Neural-network predictions for real and hypothetical materials (not first-principles results).

crystal & symmetry & system & method & remark & result \\
\hline
Ta2Co4ZnSi & P4/mmm & - & ML-r2SCAN+rVV10, quasi-harmonic to first order & - & r²SCAN orientation-averaged coefficient of linear thermal expansion at room temperature 7 ppm/°C \\
ZrGe$_2$O$_6$ & P4$_2$/mnm & (101) face & an ML model of the study of adsorption in HSE06 (starting from r2SCAN+rVV10's structures) & - & HSE06 adsorption energy of O 3.5 eV \\
Ba$_3$Cd$_2$Sb$_4$ & C2/m & (11-2) face & ML-r2SCAN+rVV10 & - & specific surface energy 0.6 J m-2 \\
La$_2$Sc$_{70}$Cd$_5$Pb$_3$ & P3m1 & - & ML-r²SCAN & - & ΔE$_f$ -0.1 eV per atom \\
Zn$_2$Cr$_2$AsC$_3$N$_9$ & Cmc2$_1$ & (100) face & ML-r²SCAN & - & ionization potential (IP) 5.1 eV \\
MnC6O6Sb2H6S2F6 & P-1 & - & ML-HSE06 & - & optical dielectric constant 2.6 \\
orthorhombic RuGa$_2$ (111)/cubic GaP (100) heterojunction & - & - & ML-r2SCAN+rVV10 with HSE06 band edges & - & VBO (RuGa$_2$ − GaP) 1.0 eV \\
crystalline AgPt on amorphous Al2O3 & - & - & ML-r²SCAN & a learned potential made the glass; this method failed a lab check & effective work function (EWF) 5.0 eV \\